Machine-learning estimates, not calculations

## monoclinic HfO2, Lu_Hf-C_i pair
surrogate HSE06 results
association energy for Lu_Hf(-1) + C_i(-2) → Lu_Hf–C_i(-3): -0.2 eV

## 4H-SiC, Cl at a site normally held by Si paired with substitutional Ga on the Si site at nearest-neighbour distance
ML-predicted HSE06 results
binding energy (positive if they attract) (Cl_Si(-1) + Ga_Si(-1) → Cl_Si–Ga_Si(-2)): -0.09 eV